# A fitted model's guesses for materials that may not exist

Compound, Symmetry, Case, Functional, Remark, Result
Ba3(BO3)P, P-3m1, (01-11) surface, ML-r2SCAN+rVV10, -, surface energy per unit area 0.7 J/m²
"amorphous Hf-Ba-O-N (cation ratio Hf:Ba = 65:35, N/(N+O) = 0.6)", -, -, ML-r2SCAN+rVV10, a learned potential made the glass, volumetric mass density 7.9 g/cm^3